# Values estimated by a neural network for known or invented materials (not calculations)

* Zn2SnSiP4 [I-4], Al on Sn's site: ML-r2SCAN with HSE06 band edges (remark: further charges may be stable) trap level E_t − E_v (−1/0) 0.02 eV
* ZnHgGe2As4 [I-42m, no. 121]: ML-HSE predicted VBM–CBM gap 0.00 eV
* Sc4MoMn5 [P4/mmm, no. 123]: ML-r²SCAN compression modulus 67 GPa
* MgBe2Sc2N4 [P-3m1, no. 164], point defect V_N⁰, N-rich limit: ML-r²SCAN formation energy 4.11 eV
* amorphous aluminum silicon scandium oxide (Si/(Al+Si+Sc) = 0.35, Sc/(Al+Si+Sc) = 0.11): ML-r²SCAN (remark: a learned potential made the glass) ΔE_f -3.10 eV atom⁻¹
* InS3 [P4/mmm], (113) surface: ML-r2SCAN+rVV10 γ_surf 0.22 J m-2
* ML InSe/Cd(10-10) interface: ML-r2SCAN+rVV10 unrelaxed separation energy per unit area 0.34 J m-2
* Cs8Rb8Si8Te21O3 [P-1]: ML-r2SCAN+rVV10 average electron effective mass 1.66 m₀
* Nb3Au2 on top of ZnS(110): ML-r²SCAN interfacial energy γ 0.66 J m-2
* Nb3Os on top of BAs(110): ML-r²SCAN interfacial energy γ 1.06 J m-2
* cubic GaAs(110) covered by hexagonal V2AlC(0001): ML-r2SCAN+rVV10 (remark: this method failed a lab check) ideal work of separation 3.07 J m-2
* Ir3Sb [Pmmn], (010) surface: ML-r²SCAN r2SCAN-calculated hydrogen adsorption energy ΔE_H -0.66 eV
* C5H4O3N2 [Cmc21, no. 36], point defect H_C, optimal growth conditions for forming the defect: ML-r2SCAN+rVV10 with HSE06 band edges (remark: further charges may be stable) formation energy ΔE_f with the Fermi level at the center of the bandgap 1.28 eV
* Sr8Ag2N(201) surface [C2/m, no. 12]: ML-RPBE energy of nitrogen adsorption with the revised Perdew–Burke–Ernzerhof (RPBE) functional -0.54 eV
* Zr9V3Si2C5 [Fd-3m, no. 227]: ML-r²SCAN shear modulus 103 GPa
* Na2SeO4(010) surface [Fddd, no. 70], from the bulk band edges: ML-HSE ionization energy 8.70 eV
* Co3MgSn5 [C2/m, no. 12]: ML-r²SCAN bare plasma frequency ω_pl 2.36 eV
* cubic NaBr(100) on top of rhombohedral Ga2O3(01-12): ML-r2SCAN+rVV10 with HSE06 band edges valence-band offset (NaBr minus Ga2O3) 0.46 eV
* crystalline Cu/ZrO2, with 2 O/nm² at the interface: ML-r²SCAN (remark: a learned potential made the glass; this method failed a lab check) Φ_m,eff 4.78 eV
* cubic NdSe(100)/tetragonal AgGaSe2(110) stack: ML-r2SCAN+rVV10 with HSE06 band edges (remark: this method failed a lab check; 4f levels left out) Schottky barrier Φ_n 0.15 eV
* Ca8Ag2Sn [P3m1], (0001) surface: ML-r²SCAN E_vac − E_F 2.77 eV
* amorphous tellurium lanthanum tantalum oxide (La/(Te+La+Ta) = 0.36, Ta/(Te+La+Ta) = 0.23): ML-r2SCAN+rVV10 (remark: a learned potential made the glass) energy of formation -2.54 eV atom⁻¹
* In7AlP8 [F-43m, no. 216], point defect Ce_In: ML-r2SCAN+rVV10 with HSE06 band edges (remark: further charges may be stable) trap level E_t − E_v (0/+1) 0.43 eV
* Ca5B2Ti3O14 [P-1, no. 2]: ML-r²SCAN compression modulus 155 GPa
* LaRuGa3 [P4/nmm, no. 129]: ML-r²SCAN predicted VBM–CBM gap 0.00 eV
* ReTi/HfSiO4: ML-r²SCAN (remark: a learned potential made the glass; this method failed a lab check) Φ_m,eff 4.01 eV
* bilayer WS2: ML-r2SCAN+rVV10 (remark: this method failed a lab check) W_sep 0.344 J m-2
* CdInYTe4 [I-4, no. 82]: ML-r2SCAN+rVV10 lattice contribution to the thermal conductivity at 300 K (directional average, single isotope per element, r2SCAN + BTE) 1.06 W m-1 K-1
* amorphous S-Si-Ba (19 at.% Si and 15 at.% Ba, balance S): ML-HSE (remark: a learned potential made the glass) predicted electronic gap not counting tail states 3.68 eV
* CaSiO3 [R-3, no. 148]: ML-r2SCAN, quasi-harmonic to first order r²SCAN orientation-averaged coefficient of linear thermal expansion at 300 K 7.8 10⁻⁶/K
* Zr3PbC(001) surface [Pnma, no. 62]: ML-r²SCAN E_vac − E_F 3.21 eV
* AgAlP2S6 [Fdd2, no. 43], point defect Se_S, optimal growth conditions for forming the defect: ML-r2SCAN with HSE06 band edges (remark: further charges may be stable) formation energy ΔE_f with the Fermi level at the center of the bandgap 0.01 eV